According to ML-r2SCAN with HSE06 band edges, Ca on β-Ga2O3(100) (remark: this method failed a lab check) has an n-type barrier height of 0.01 eV.

According to ML-r2SCAN with HSE06 band edges, V3Pd on InAlAs2(110) (remark: this method failed a lab check) has an n-type barrier height of 0.47 eV.

At the ML-r2SCAN with HSE06 band edges level, ReB2 on Ga2AsSb(001) (remark: this method failed a lab check) shows an n-type barrier height of 0.09 eV.

At the ML-r2SCAN with HSE06 band edges level, a WB2 contact on GaSb(001) (remark: this method failed a lab check) shows an n-type barrier height of 0.30 eV.